Machine-learning estimates:

[ML-r2SCAN+rVV10] C₂H₃Cd₂N₃O₅S in C2/c: B0 = 48.4 GPa